Properties predicted by machine learning for materials that may not exist (not calculations):

Ag6TmDyTe6 (P-1) by ML-r²SCAN+rVV10 -> energy of formation -0.63 eV per atom
amorphous SiO2/HfO2 with a mixed-oxide dipole layer (75% Gd, 25% B) by ML-DFT-r2SCAN (remark: a learned potential made the glass; this method failed a lab check; the HfO2 is largely crystalline) -> threshold shift -0.365 V
Pt2Ru2CrZn (P-42m), (001) slab by ML-RPBE -> adsorption energy of S by RPBE -1.05 eV
ordered Mg0.5Zn0.5S (I-42d), Zn antisite on the S site by ML-r²SCAN+rVV10 with HSE06 band edges (remark: further charges may be stable) -> transition level above valence band (0/-1) 3.44 eV